Surrogate-model predictions

YF3 [Pnma], interstitially diffusing Ge [0], orthorhombic
functional: ML-estimated r2SCAN
migration barrier: 0.69 eV

TiO2, Sb on interstitial sites [+1], rutile
functional: estimated r2SCAN
migration energy: 1.14 eV